At the ML-HSE06 + spin-orbit coupling level, the InAsP (P fraction 0.625)–In₀.₄₃₇₅Ga₀.₅₆₂₅As₀.₇₅P₀.₂₅ heterointerface, (110) orientation, at the in-plane lattice constant of InP (remark: this method failed a lab check) shows an electron barrier from the first layer into the second of -0.11 eV.
At the ML-HSE06 + spin-orbit coupling level, the InGaAs (In fraction 0.375)–InGaAs (In fraction 0.4375) heterointerface, (110) orientation, at the in-plane lattice constant of GaSb (remark: this method failed a lab check) shows an electron barrier from the first layer into the second of 0.02 eV.
According to ML-HSE06 + spin-orbit coupling, Al0.25Ga0.75As/In0.125Ga0.875As0.5P0.5 on GaAs0.875P0.125(001) (remark: this method failed a lab check) has an electron barrier from the first layer into the second of -0.04 eV.
According to ML-HSE06 + spin-orbit coupling, the Al₀.₀₆₂₅Ga₀.₉₃₇₅As₀.₅₆₂₅Sb₀.₄₃₇₅–InAsP (P fraction 0.75) heterointerface, (001) orientation, at the in-plane lattice constant of InP (remark: this method failed a lab check) has an electron barrier from the first layer into the second of -0.28 eV.
At the ML-HSE06 + spin-orbit coupling level, GaP0.1875Sb0.8125/In0.25Al0.75P on In0.25Al0.75P(001) (remark: this method failed a lab check) shows an electron barrier from the first layer into the second of -0.13 eV.
At the ML-HSE06 + spin-orbit coupling level, the AlAsSb (Sb fraction 0.1875)–ZnSSe (Se fraction 0.875) heterointerface, (001) orientation, at the in-plane lattice constant of GaAs (remark: this method failed a lab check) shows an electron barrier from the first layer into the second of -0.07 eV.
According to ML-HSE06 + spin-orbit coupling, the AlGaP (Al fraction 0.8125)–GaAs heterointerface, (001) orientation, at the in-plane lattice constant of GaP₀.₈₇₅Sb₀.₁₂₅ (remark: this method failed a lab check) has an electron barrier from the first layer into the second of 0.38 eV.
According to ML-HSE06 + spin-orbit coupling, the CdS₀.₂₅Se₀.₅₆₂₅Te₀.₁₈₇₅–InAsSb (Sb fraction 0.25) heterointerface, (001) orientation, at the in-plane lattice constant of GaSb (remark: this method failed a lab check) has an electron barrier from the first layer into the second of -0.33 eV.
According to ML-HSE06 + spin-orbit coupling, the In₀.₃₇₅Ga₀.₆₂₅As₀.₀₆₂₅Sb₀.₉₃₇₅–InAlSb (In fraction 0.125) heterointerface, (110) orientation, at the in-plane lattice constant of GaSb (remark: this method failed a lab check) has an electron barrier from the first layer into the second of 0.54 eV.
According to ML-HSE06 + spin-orbit coupling, the AlGaAs (Al fraction 0.4375)–InAlP (In fraction 0.875) heterointerface, (001) orientation, at the in-plane lattice constant of InP (remark: this method failed a lab check) has an electron barrier from the first layer into the second of -0.18 eV.
At the ML-HSE06 + spin-orbit coupling level, the CdSSe (Se fraction 0.8125)–HgSe heterointerface, (001) orientation, at the in-plane lattice constant of InP (remark: this method failed a lab check) shows an electron barrier from the first layer into the second of -0.86 eV.
At the ML-HSE06 + spin-orbit coupling level, the InGaAs (In fraction 0.0625)–AlAsSb (Sb fraction 0.375) heterointerface, (001) orientation, at the in-plane lattice constant of GaAs (remark: this method failed a lab check) shows an electron barrier from the first layer into the second of 0.12 eV.
At the ML-HSE06 + spin-orbit coupling level, Al0.5625Ga0.4375Sb/In0.125Al0.875As0.5Sb0.5 on GaSb(001) (remark: this method failed a lab check) shows an electron barrier from the first layer into the second of -0.23 eV.
According to ML-HSE06 + spin-orbit coupling, the ZnMgTe (Zn fraction 0.5625)–InAlAs (In fraction 0.0625) heterointerface, (001) orientation, at the in-plane lattice constant of GaSb (remark: this method failed a lab check) has an electron barrier from the first layer into the second of -0.76 eV.
According to ML-HSE06 + spin-orbit coupling, the MgSe–InGaAs (In fraction 0.125) heterointerface, (001) orientation, at the in-plane lattice constant of GaAs (remark: this method failed a lab check) has an electron barrier from the first layer into the second of -0.56 eV.
At the ML-HSE06 + spin-orbit coupling level, Al0.375Ga0.625N/GaAs0.6875Sb0.3125 on InP(001) (remark: this method failed a lab check) shows an electron barrier from the first layer into the second of -0.46 eV.
At the ML-HSE06 + spin-orbit coupling level, In0.125Al0.125Ga0.75N/Al0.25Ga0.75N on Al0.625Ga0.375N(0001) (remark: this method failed a lab check) shows an electron barrier from the first layer into the second of 0.55 eV.
According to ML-HSE06 + spin-orbit coupling, the In₀.₁₈₇₅Al₀.₀₆₂₅Ga₀.₇₅As–GaPSb (Sb fraction 0.125) heterointerface, (001) orientation, at the in-plane lattice constant of InAs (remark: this method failed a lab check) has an electron barrier from the first layer into the second of 0.21 eV.
At the ML-HSE06 + spin-orbit coupling level, Al0.9375Ga0.0625Sb/In0.125Al0.875Sb on GaSb(110) (remark: this method failed a lab check) shows an electron barrier from the first layer into the second of -0.03 eV.
At the ML-HSE06 + spin-orbit coupling level, the AlAs–In₀.₅Al₀.₁₈₇₅Ga₀.₃₁₂₅As₀.₈₁₂₅P₀.₁₈₇₅ heterointerface, (001) orientation, at the in-plane lattice constant of GaAs (remark: this method failed a lab check) shows an electron barrier from the first layer into the second of -0.23 eV.
According to ML-HSE06 + spin-orbit coupling, the In₀.₈₇₅Al₀.₁₂₅P₀.₉₃₇₅Sb₀.₀₆₂₅–MgS₀.₁₂₅Se₀.₆₂₅Te₀.₂₅ heterointerface, (110) orientation, at the in-plane lattice constant of InP (remark: this method failed a lab check) has an electron barrier from the first layer into the second of 0.70 eV.
At the ML-HSE06 + spin-orbit coupling level, the Ge–GaAs₀.₂₅P₀.₆₂₅Sb₀.₁₂₅ heterointerface, (001) orientation, at the in-plane lattice constant of Si (remark: this method failed a lab check) shows an electron barrier from the first layer into the second of 0.08 eV.
At the ML-HSE06 + spin-orbit coupling level, In0.9375Ga0.0625As/AlAs on GaAs(001) (remark: this method failed a lab check) shows an electron barrier from the first layer into the second of 0.76 eV.
At the ML-HSE06 + spin-orbit coupling level, the SiGe (Ge fraction 0.75)–ZnMgSe (Zn fraction 0.9375) heterointerface, (001) orientation, at the in-plane lattice constant of Ge (remark: this method failed a lab check) shows an electron barrier from the first layer into the second of 0.04 eV.
At the ML-HSE06 + spin-orbit coupling level, the Al₀.₇₅Ga₀.₂₅As₀.₂₅Sb₀.₇₅–In₀.₃₇₅Al₀.₆₂₅As₀.₈₇₅Sb₀.₁₂₅ heterointerface, (001) orientation, at the in-plane lattice constant of GaSb (remark: this method failed a lab check) shows an electron barrier from the first layer into the second of -0.54 eV.
At the ML-HSE06 + spin-orbit coupling level, In0.4375Al0.5Ga0.0625Sb/InAs0.3125P0.6875 on GaSb(110) (remark: this method failed a lab check) shows an electron barrier from the first layer into the second of -1.03 eV.
At the ML-HSE06 + spin-orbit coupling level, the AlAs–In₀.₁₂₅Ga₀.₈₇₅As₀.₁₂₅Sb₀.₈₇₅ heterointerface, (001) orientation, at the in-plane lattice constant of InAs₀.₈₁₂₅Sb₀.₁₈₇₅ (remark: this method failed a lab check) shows an electron barrier from the first layer into the second of -0.04 eV.
According to ML-HSE06 + spin-orbit coupling, the AlGaAs (Al fraction 0.6875)–Hg₀.₃₁₂₅Zn₀.₆₈₇₅S₀.₆₈₇₅Se₀.₃₁₂₅ heterointerface, (110) orientation, at the in-plane lattice constant of Ge (remark: this method failed a lab check) has an electron barrier from the first layer into the second of -0.88 eV.
According to ML-HSE06 + spin-orbit coupling, the Al₀.₁₂₅Ga₀.₈₇₅As₀.₅P₀.₅–InGaAs (In fraction 0.125) heterointerface, (001) orientation, at the in-plane lattice constant of GaAs (remark: this method failed a lab check) has an electron barrier from the first layer into the second of -0.41 eV.
According to ML-HSE06 + spin-orbit coupling, the In₀.₅Al₀.₅As₀.₅₆₂₅P₀.₄₃₇₅–InGaAs (In fraction 0.5) heterointerface, (110) orientation, at the in-plane lattice constant of Ge (remark: this method failed a lab check) has an electron barrier from the first layer into the second of -0.41 eV.
According to ML-HSE06 + spin-orbit coupling, the Ge–ZnSeTe (Te fraction 0.25) heterointerface, (001) orientation, at the in-plane lattice constant of GaAs (remark: this method failed a lab check) has an electron barrier from the first layer into the second of 0.15 eV.
At the ML-HSE06 + spin-orbit coupling level, GaSb/In0.0625Al0.9375As0.5625Sb0.4375 on InAs(001) (remark: this method failed a lab check) shows an electron barrier from the first layer into the second of 0.09 eV.